We used a machine-learned model to estimate what the named method would give for every value below; these are not calculations or measurements. Some random noise has been added.

The surrogate r2SCAN data give the interfacial work of separation for Ru(0001) on Zr-ended CaZrO3(010) (orthorhombic perovskite structure) with 7.3 atoms of H per square nanometre trapped beneath the film (remark: not checked against measurements) as about 0.7 J/m².
If you need the segregation energy per dopant atom for substitutional Sb on the Si site located at the Si(110)/PdGa boundary (remark: an idealized interface), surrogate r2SCAN gives -1.1 eV.
What does surrogate r2SCAN+rVV10 give for the work of adhesion (energy per area to part the interface into relaxed surfaces, leaving the impurity where the energy is lower) of wurtzite-type GaN(10-10) coated with Sn(100), with 9.6e14 atoms/cm² of S at the boundary (remark: this method failed its lab check)? 1.0 J/m².
Question: For an interface holding C at a coverage of 1/2 ML between Ag(111) and YB6(111) (calcium hexaboride structure) (remark: this method has passed no lab check, and failed one on pairs that react), what is the relaxed work of separation (impurity left on the energetically preferred surface) in surrogate r2SCAN+rVV10? Answer: about 1.2 J/m2.
